Neural-network predictions for materials that may not exist (not first-principles results)

| crystal | functional | remark | ideal work of separation (W_sep) [J/m2] |
|---|---|---|---|
| IrF3(01-12) [R-3c] with a Mg(0001) [P63/mmc] overlayer | ML-r2SCAN+rVV10 | this method failed a lab check | 2.94 |
| ScAlN2(110) [Pmc21] [wurtzite (10-10)] with a CaF2(110) [Fm-3m] overlayer | ML-r2SCAN+rVV10 | this method failed a lab check | 1.43 |